formula  symmetry  functional  product of bulk resistivity and mean free path (ρ0λ) along the optimal axis [×10⁻¹⁶ Ω m²]
ScZn4Ru5  P4/mmm  ML-r2SCAN  6.54
La2ZrIr3  P63/mmc  ML-r2SCAN  15.6
V₂CrSi₆  C222, orthorhombic  ML-r2SCAN  32.9
SrNiBi₂  Cmcm, orthorhombic  ML-r2SCAN+rVV10  16.6
YNi₂Zn₂  P2₁/m, monoclinic  ML-r2SCAN  10.4
Sc₁₂FeIn₃  P4/mmm, tetragonal  ML-r2SCAN  26.5
Sc5Al2Sb  I4/mcm  ML-r2SCAN  26.5
Ag₂AlSnSe₄  I4̄, tetragonal  ML-r2SCAN+rVV10  53.3